Estimates from a network trained on simulations.

According to ML-HSE06, lanthanum incorporated on the tungsten sublattice in O$_8$P$_2$W (C2/m) (remark: further charges may be stable) has a transition level ε(0/-) measured from the VBM of 1.67 eV.

At the ML-HSE06 level, Bi on O's site in Pr2O2(SO4) (C2/c) (remark: further charges may be stable; 4f levels left out) shows a transition level ε(0/-) measured from the VBM of 3.82 eV.

According to ML-r2SCAN with HSE06 band edges, the oxygen self-interstitial in Sr$_2$Ta$_2$O$_7$ (strontium pyrotantalate) (C2/m) (remark: further charges may be stable) has a transition level ε(0/-) measured from the VBM of 2.86 eV.

At the ML-DD-RSH-CAM level, a vacancy on the silver sublattice in Ag$_3$Al$_2$GaSe$_6$ (C2) (remark: further charges may be stable) shows a transition level ε(0/-) measured from the VBM of 0.11 eV.

According to ML-HSE06, fluorine incorporated on the sulfur sublattice in Cd$_2$MgSSe$_2$ (Cmc2$_1$) (remark: further charges may be stable) has a transition level ε(0/-) measured from the VBM of 2.16 eV.

According to ML-HSE06, a gold-on-indium antisite in AuIn$_3$P$_2$Te$_2$ (P$\bar{4}$m2) (remark: further charges may be stable) has a transition level ε(0/-) measured from the VBM of 0.07 eV.

According to ML-DD-RSH-CAM, an aluminum-on-germanium antisite in Al$_2$GeO$_5$ (Pnma) (remark: further charges may be stable) has a transition level ε(0/-) measured from the VBM of 2.90 eV.

According to ML-DD-RSH-CAM, a vacancy on the oxygen sublattice in CaCdO$_4$Zn$_2$ (I$\bar{4}$2m) (remark: further charges may be stable) has a transition level ε(0/-) measured from the VBM of 4.27 eV.

At the ML-r2SCAN+rVV10 with HSE06 band edges level, a vacancy on the zinc sublattice in MgS$_3$Zn$_2$ (Cmc2$_1$) (remark: further charges may be stable) shows a transition level ε(0/-) measured from the VBM of 1.15 eV.

At the ML-HSE06 level, carbon incorporated on the phosphorus sublattice in GaInP$_2$ (I$\bar{4}$2d) (remark: further charges may be stable) shows a transition level ε(0/-) measured from the VBM of 0.04 eV.

According to ML-r2SCAN with HSE06 band edges, N on Ge's site in Y4GeO8 (Pnma) (remark: further charges may be stable) has a transition level ε(0/-) measured from the VBM of 2.28 eV.

At the ML-r2SCAN with HSE06 band edges level, a Mg substitutional on Tb in TbErAg₂Se₄ (Cmm2, orthorhombic) (remark: further charges may be stable; 4f levels left out) shows a transition level ε(0/-) measured from the VBM of 0.01 eV.

At the ML-HSE06 level, S vacancy in Cs2Sn2Se2S (C2/m) (remark: further charges may be stable) shows a transition level ε(0/-) measured from the VBM of 1.15 eV.

At the ML-HSE06 level, titanium incorporated on the aluminum sublattice in AgAlHg$_2$Te$_4$ (I$\bar{4}$2m) (remark: further charges may be stable) shows a transition level ε(0/-) measured from the VBM of 0.94 eV.

According to ML-r2SCAN, vanadium incorporated on the lithium sublattice in GaLiO$_6$SiTi (Cm) (remark: further charges may be stable) has a transition level ε(0/-) measured from the VBM of 4.23 eV.

According to ML-r2SCAN+rVV10 with HSE06 band edges, nickel incorporated on the magnesium sublattice in Mg$_2$SeTe (Cm) (remark: further charges may be stable) has a transition level ε(0/-) measured from the VBM of 1.97 eV.

At the ML-DD-RSH-CAM level, a vacancy on the lithium sublattice in F$_6$LiNaTi (P$\bar{3}$1c) (remark: further charges may be stable) shows a transition level ε(0/-) measured from the VBM of 4.08 eV.

At the ML-r2SCAN with HSE06 band edges level, Al on Ti's site in Lu2Ti4O11 (C2/c) (remark: further charges may be stable) shows a transition level ε(0/-) measured from the VBM of 1.12 eV.

At the ML-r2SCAN with HSE06 band edges level, Sr vacancy in Sr4Bi2O (P21/m) (remark: further charges may be stable) shows a transition level ε(0/-) measured from the VBM of 0.01 eV.

According to ML-DD-RSH-CAM, calcium incorporated on the terbium sublattice in TbPO$_4$ (terbium(III) phosphate) (I4$_1$/amd) (remark: further charges may be stable; 4f levels left out) has a transition level ε(0/-) measured from the VBM of 1.77 eV.

At the ML-r2SCAN level, titanium incorporated on the aluminum sublattice in AlN (aluminium nitride) (P6$_3$mc) (remark: further charges may be stable) shows a transition level ε(0/-) measured from the VBM of 5.00 eV.

According to ML-r2SCAN with HSE06 band edges, magnesium incorporated on the aluminum sublattice in AlGeS$_3$Tl (P2$_1$/m) (remark: further charges may be stable) has a transition level ε(0/-) measured from the VBM of 0.01 eV.

At the ML-HSE06 level, F on O's site in Mg2Pt3O8 (R-3m) (remark: further charges may be stable) shows a transition level ε(0/-) measured from the VBM of 2.32 eV.

According to ML-HSE06, interstitial N in ZrSbN3 (R3c) (remark: further charges may be stable) has a transition level ε(0/-) measured from the VBM of 1.87 eV.

According to ML-HSE06, chlorine incorporated on the oxygen sublattice in In$_2$O$_5$Sr$_2$ (Ima2) (remark: further charges may be stable) has a transition level ε(0/-) measured from the VBM of 2.43 eV.

At the ML-r2SCAN with HSE06 band edges level, a vacancy on the oxygen sublattice in MgO$_9$Ti$_4$ (P321) (remark: further charges may be stable) shows a transition level ε(0/-) measured from the VBM of 3.89 eV.

According to ML-r2SCAN+rVV10 with HSE06 band edges, nitrogen incorporated on the oxygen sublattice in Sn$_2$O$_3$ (ditin trioxide) (R$\bar{3}$) (remark: further charges may be stable) has a transition level ε(0/-) measured from the VBM of 0.77 eV.

At the ML-DD-RSH-CAM level, Na on Ba's site in Ba2ZrO4 (I4/mmm) (remark: further charges may be stable) shows a transition level ε(0/-) measured from the VBM of 1.80 eV.

According to ML-r2SCAN with HSE06 band edges, Te on Ce's site in Ce2LuAgTe4S4 (Cm) (remark: further charges may be stable) has a transition level ε(0/-) measured from the VBM of 0.61 eV.

At the ML-HSE06 level, antimony incorporated on the germanium sublattice in ZnGeO$_3$ (zinc metagermanate) (Cmcm) (remark: further charges may be stable) shows a transition level ε(0/-) measured from the VBM of 3.75 eV.

According to ML-HSE06, gallium incorporated on the phosphorus sublattice in HgP$_2$ (P4$_3$2$_1$2) (remark: further charges may be stable) has a transition level ε(0/-) measured from the VBM of 0.72 eV.

According to ML-r2SCAN+rVV10 with HSE06 band edges, fluorine incorporated on the oxygen sublattice in Ba$_3$OSb$_2$ (Pbam) (remark: further charges may be stable) has a transition level ε(0/-) measured from the VBM of 0.92 eV.